Neural-network predictions for possibly hypothetical materials (not first-principles results)

## H impurity in HCP Co at T = 600 K
ML-r²SCAN results
ΔG_seg at grain boundaries: -0.2 eV

## InGa3As4 [P-43m], As on Ga's site
ML-r²SCAN with HSE06 band edges results
remark: further charges may be stable
ε(0/-1) − Ev: 1.3 eV

## amorphous Ho2O3 on GaP
ML-r²SCAN with hybrid band edges results
remark: a learned potential made the glass; this method failed a lab check; 4f levels left out
electron barrier height: 1.1 eV

## Cu1 Ge1 Rh1 [Pmna]
ML-r²SCAN results
ωp: 4.3 eV